BaSi (space group Pnma) | ML-r²SCAN (remark: without LO-TO splitting) | highest-frequency Γ mode without LO–TO splitting 330 cm^-1
CsPaOSe2 (space group P21/m) | ML-r2SCAN+rVV10 (remark: without LO-TO splitting) | highest-frequency Γ mode without LO–TO splitting 705 cm^-1
SrCa2Zn2Ge5O14 (space group P42/m) | ML-r²SCAN (remark: without LO-TO splitting) | highest-frequency Γ mode without LO–TO splitting 844 cm^-1
cubic Mn(NO₃)₂ (space group No. 205) | ML-r²SCAN (remark: without LO-TO splitting) | highest-frequency Γ mode without LO–TO splitting 1505 cm^-1